Machine-learning estimates, not calculations

Calculations on a CuAu (101) coating on Zr-terminated orthorhombic perovskite-type SrZrO₃ (010) with ML-r2SCAN+rVV10 (remark: this method failed a lab check: a work of adhesion's change between two substrates) yield a reversible work per unit area to separate the interface into two free surfaces of 1.08 J m⁻².

With ML-r2SCAN+rVV10, we obtain for the LiPd (0001)/CaS (100) interface (remark: this method failed a lab check: work of separation) a work per unit area to separate the interface into two free surfaces of 0.92 J m⁻².

Calculations on a Cu (111) coating on C40-type NbSi₂ (11−21) with ML-r2SCAN+rVV10 (remark: this method has passed no lab check, and failed one on pairs that react) yield a reversible work per unit area to separate the interface into two free surfaces of 3.39 J m⁻².

With ML-r2SCAN+rVV10, we obtain for P63/mmc Zr2InN(0001) on Cmcm YSi(001) a work per unit area to separate the interface into two free surfaces of 2.68 J m⁻².

Calculations on an Ag (001) coating on Si-terminated A15-type Mo₃Si (110) with ML-r2SCAN+rVV10 (remark: this method has passed no lab check, and failed one on pairs that react) yield a reversible work per unit area to separate the interface into two free surfaces of 2.15 J m⁻².

Calculations on the MgPd (111)/TiIr₃ (110) interface with ML-r2SCAN+rVV10 yield a work per unit area to separate the interface into two free surfaces of 3.92 J m⁻².

With ML-r2SCAN+rVV10, we obtain for the Ti₃Al (10-10)/MgPd (111) interface a work per unit area to separate the interface into two free surfaces of 3.3 J m⁻².

Calculations on Pt(001) on LiF(110) (rock salt structure) with ML-r2SCAN+rVV10 (remark: this method failed a lab check: a work of adhesion's change between two substrates) yield a reversible work per unit area to separate the interface into two free surfaces of 0.6 J m⁻².

With ML-r2SCAN+rVV10, we obtain for a Hf (0001) coating on W-terminated tungsten carbide-type WC (0001) (remark: this method has passed no lab check, and failed one on pairs that react) a reversible work per unit area to separate the interface into two free surfaces of 4.66 J m⁻².

With ML-r2SCAN+rVV10, we obtain for Pnnm Pd2B(110) on P42/mnm ZnF2(110) (remark: this method failed a lab check: work of separation) a work per unit area to separate the interface into two free surfaces of 0.89 J m⁻².

With ML-r2SCAN+rVV10, we obtain for the Pd₃Te₂ (110)/Ba₂ZnN₂ (101) interface (remark: this method failed a lab check: work of separation) a work per unit area to separate the interface into two free surfaces of 1.24 J m⁻².

Calculations on the PtSi (101)/Nb (111) interface with ML-r2SCAN+rVV10 yield a work per unit area to separate the interface into two free surfaces of 4.05 J m⁻².